According to ML-r2SCAN+rVV10, MgGaAsTe [R3m, no. 160] has an isotope-pure κph at room temperature, averaged over directions (BTE, r2SCAN) of 15.0 W/m·K.
According to ML-r2SCAN, Ca3Si3O8(OH)2 [P-1, no. 2] has an isotope-pure κph at room temperature, averaged over directions (BTE, r2SCAN) of 3.8 W/m·K.